# Machine-learning estimates (not first-principles results)

We ran ML-r2SCAN+rVV10 on Na4TlBr5 (space group I4/m) and found that its formation energy with SOC is -1.6 eV/atom.